# Approximate values from a learned model for known or invented materials

Sr12Li6Ge3S9O28 (P-1, triclinic) | ML-r2SCAN meta-GGA (remark: without LO-TO splitting) | highest-frequency Γ mode without LO–TO splitting: 989 1/cm